Rough figures, taken from calculations and perturbed at random.

When the K(110)/Ni2Si(100) (Co2Si type) interface is treated with approximate r2SCAN+rVV10, the work of separation is 0.49 J/m².
For a system consisting of the (In_Hf + Sc_Hf) complex in baddeleyite-type hafnia, the approximate PBE0 binding energy (positive if they attract) (In_Hf(-1) + Sc_Hf(-1) → In_Hf–Sc_Hf(-2)) is -0.35 eV.
Property: work of separation; system: the tetragonal TaO2(110)/hexagonal MgB2(10-11) interface; approximate r2SCAN+rVV10 value: about 1.73 J/m².
The short answer is that the approximate r2SCAN transition level above valence band (+4/+2) for the (C_O + C_O) complex in monoclinic hafnia (P21/c) (remark: C_O–C_O(+4) has rearranged away from the named sites; a level of C_O–C_O may be missing) is about 1.46 eV.
The approximate r2SCAN data give the energy relative to the main interface site (in place of Si, in the first atomic layer of Si) for the Si0.5Ge0.5/Si(110) heterojunction with Mg on an interfacial Ge or Si site (1.19×10¹⁴ per cm²) (remark: another sort of site lies lower; the alloy is an ordered stand-in) as about 0.2 eV.
The unrelaxed work of separation that approximate r2SCAN+rVV10 assigns to monolayer MoS2 on AuIn2(111) is 0.54 J/m².
